However they are worded, all statements below give machine-learned estimates of the named method's results, not calculations or measurements. Some random noise has been added.

We report the ML-estimated HSE06 total association energy (energy released when the vacancy and all dopants come together, all species neutral) for the Al3BV complex in diamond cubic Si (Fd-3m) as 3.7 eV.
System: the Co (0001)/TiC (110) (rock salt structure) stack with H at an areal density of 14.2 nm^-2 between the layers (remark: not checked against measurements); functional: ML-estimated r²SCAN; interfacial work of separation: 2.97 J/m².
Density functional theory with ML-estimated r²SCAN puts the best-site segregation energy (interface minus semiconductor interior) for Mg at a site normally held by Si at the interface of Si (100) with an overlayer of ScTaO$_{4}$ (remark: an idealized interface; a learned potential made the glass) at -3.54 eV.
The value we adopt for the ML-estimated r²SCAN interfacial dopant segregation energy of Sb substituting for Ge where Ni$_{2}$Ge meets Ge (110) (remark: an idealized interface) is about -1.01 eV.
What does ML-estimated HSE06 give for the neutral-interstitial binding energy of the defect in diamond cubic Si (Fd-3m) made by adding an extra vanadium atom between lattice sites to a vacant site bordered by four In in substitutional positions? 1.3 eV.
Method: ML-estimated HSE06; property: overall cluster binding energy (all species neutral, positive when more stable than the fully separated parts); structure: a vacancy whose nearest neighbours include two Bi and one Mg in elemental silicon; value: 5.7 eV.
The ML-estimated HSE06 result for the full dissociation energy (cost of separating the cluster into a vacancy and individual dopants, all neutral) of a vacant site bordered by two Bi and two Al in substitutional positions in diamond-cubic Ge (Fd-3m, #227) is about 4.2 eV.
The ML-estimated HSE06 result for the binding energy for neutral pair from neutral constituents (energy released on pairing) of Ru on Ge's site next to Zr on Ge's site in diamond-cubic Ge (Fd-3m) is 1.08 eV.
System: one C atom in an interstitial position at the buried interface of La$_{2}$O$_{3}$-covered Si (100) (remark: an idealized interface; a learned potential made the glass); functional: ML-estimated r²SCAN; interfacial dopant segregation energy: -1.14 eV.
Question: For the B-Br pair (B(i)–Br(S)) in 2H-tungsten disulfide (#194), what is the binding energy (positive if they attract) (between neutral defects) in ML-estimated HSE06? Answer: 0.6 eV.
For a complex of silicon-site nickel and zirconium-site platinum (Ni(Si)–Pt(Zr)) in ZrSiO4 (zirconium(IV) silicate) (I41/amd), the binding energy (positive if they attract) (between neutral defects) at the ML-estimated HSE06 level of theory is about 1.3 eV.
Estimated best-site segregation energy (interface minus semiconductor interior) for an interstitial Sc atom at the interface that Si (100) forms with Y$_{2}$Au (remark: an idealized interface) (ML-estimated r²SCAN): about -1.47 eV.
For substitutional Zr next to an interstitial vanadium atom in diamond-cubic Ge (Fd3̄m, #227), the complex binding energy for neutral pair from neutral constituents (isolated defects minus complex) expected from ML-estimated HSE06 is 1.8 eV.
